Machine-learning estimates, not calculations

{"compound": "P4mm BaTiO3 (100) with a Pnnm InS (100) overlayer", "method": "ML-estimated r2SCAN+rVV10", "separation work [J m⁻²]": 0.7}
{"compound": "R-3 La4Ti3O12 (0001) with an I4/mmm K2MgH4 (001) overlayer", "method": "ML-estimated r2SCAN+rVV10", "separation work [J m⁻²]": 0.6}
{"compound": "Fm-3m Na2Se (111) with a P6/mmm NbB2 (10-11) overlayer", "method": "ML-estimated r2SCAN+rVV10", "remark": "this method failed a lab check: work of separation", "separation work [J m⁻²]": 0.7}
{"compound": "Pnma SrCO3 (100) with a R-3 MgTiO3 (0001) overlayer", "method": "ML-estimated r2SCAN+rVV10", "separation work [J m⁻²]": 1.2}
{"compound": "Pbca ZnSb (010) with a P6/mmm TaB2 (10-11) overlayer", "method": "ML-estimated r2SCAN+rVV10", "remark": "this method failed a lab check: work of separation", "separation work [J m⁻²]": 1.3}
{"compound": "P-6m2 WC (10-10) with a Pnma PdSi (011) overlayer", "method": "ML-estimated r2SCAN+rVV10", "separation work [J m⁻²]": 2.5}
{"compound": "Pnma BaCu2Se2 (001) with a R-3c Al2O3 (0001) overlayer", "method": "ML-estimated r2SCAN+rVV10", "separation work [J m⁻²]": 1.2}
{"compound": "P-6m2 GaSe (0001) with a P6_3mc ZnS (0001)B overlayer", "method": "ML-estimated r2SCAN+rVV10", "separation work [J m⁻²]": 0.2}
{"compound": "I4/mcm Pt3Ge (211) with a Fm-3m Rh (100) overlayer", "method": "ML-estimated r2SCAN+rVV10", "separation work [J m⁻²]": 4.1}
{"compound": "I4/m Zr5Te4 (100) with a Pm-3m NbIr3 (110) overlayer", "method": "ML-estimated r2SCAN+rVV10", "separation work [J m⁻²]": 3.5}
{"compound": "Fm-3m TiC(100) on Pm-3n V3Ge(110)", "method": "ML-estimated r2SCAN+rVV10", "separation work [J m⁻²]": 4}
{"compound": "F-43m ZnS (110) with a P6/mmm SrPd5 (0001) overlayer", "method": "ML-estimated r2SCAN+rVV10", "remark": "this method failed a lab check: work of separation", "separation work [J m⁻²]": 1.5}